# Output of a DFT surrogate for possibly hypothetical materials (not calculations)

[ML-r²SCANh] monoclinic SiTe2O6 (#14) (remark: without LO-TO splitting): highest phonon wavenumber at q = 0 (without LO–TO splitting) = 885 cm-1
[ML-HSE06 hybrid DFT] (02-21) rhombohedral Cr2PbK2O8 surface (#166), from the bulk band edges: ionization potential = 7.23 eV
[ML-r²SCAN+rVV10] amorphous Ge14Te62Se11S13 (remark: a learned potential made the glass): ΔEf = 0.01 eV/atom
[ML-r²SCAN, from the Fermi surface] Sc4TeAs2Se (R-3m): mean plasma frequency = 3.59 eV
[ML-r2SCAN meta-GGA] iron-magnesium metallic glass (84 at.% Fe and 16 at.% Mg) (remark: a learned potential made the glass): dens. = 6.46 g/cm³
[ML-DD-RSH-CAM] monoclinic silver cobaltite (AgCoO2) (#14), point defect V_{O} (remark: further charges may be stable): E(0/-) - E_VBM = 1.77 eV
[ML-r²SCAN+rVV10] CsKRbGaSb2 (P-1): effective hole mass = 2.11 mₑ
[ML-HSE06+SOC] In0.9375Al0.0625As0.9375Sb0.0625/InSb0.5P0.5 heterostructure grown on Al0.625Ga0.375Sb(001) (remark: this method failed a lab check): valence band lineup (In0.9375Al0.0625As0.9375Sb0.0625 measured from InP0.5Sb0.5) = -0.19 eV
[ML-r2SCAN meta-GGA] Cr3Ru/amorphous HfO2 interface (remark: a learned potential made the glass; this method failed a lab check): eWF = 4.02 eV
[ML-r2SCAN meta-GGA] K3TlCo2Si2Te8 (P222), (100) surface: surface energy = 0.19 J/m²
[ML-r²SCAN on a learned potential's paths] Sr3Mo2O9 (C2/c), Sr migration by the vacancy mechanism, charge: 2, path: the easiest: migration barrier = 1.00 eV
[ML-r2SCAN meta-GGA] (331) cubic Pd4Ga7Zr surface (#227): surface energy = 1.15 J/m²
[ML-r²SCAN+rVV10 with HSE06 band edges] β′-TaRu(101)/cubic NaCl(100) (remark: this method failed a lab check): n-SBH = 1.70 eV
[ML-r2SCAN meta-GGA] rhombohedral Sb6Rh20In3 (#166): K0 = 192 GPa
[an ML model of the study of adsorption in HSE06 (starting from r²SCAN's structures)] C15H13N3O5 (P-1), (1-10) surface: E_ads(Cl) from HSE06 = 0.32 eV
[ML-r²SCAN+rVV10] Mo(110) deposited on Ta2O5(100) (remark: this method failed a lab check): W_sep = 1.96 J/m²
[ML-r²SCAN with hybrid band edges] amorphous La0.8Sc0.2O1.5 on Si (remark: a learned potential made the glass; this method failed a lab check): conduction-edge offset (La0.8Sc0.2O1.5 relative to Si) = 1.83 eV
[ML-r2SCAN meta-GGA] orthorhombic Al4SrS7 (#31): formation enthalpy = -1.46 eV/atom
[ML-r²SCAN+U+rVV10] Cs2UI2Cl4 (R-3c): electron effective mass m* = 18.5 mₑ
[ML-r2SCAN meta-GGA] CuAl5Hf12O30 (Amm2), (100) surface: surface energy = 1.46 J/m²
[ML-r2SCAN meta-GGA] orthorhombic Ru3SnNiTa15Zr (#62): K0 = 213 GPa
[ML-r²SCAN+rVV10] amorphous Sb33Ge16Te30Se21 (remark: a learned potential made the glass): ΔEf = -0.02 eV/atom
[ML-r²SCAN+rVV10] tetragonal SrGa4(112)/rhombohedral PdCoO2(0001), fit 2 (remark: this method failed a lab check): W_sep = 4.09 J/m²
[ML-HSE06 hybrid DFT] tetragonal Ni12Tl12O41 (#119): estimated electronic band gap = 0.96 eV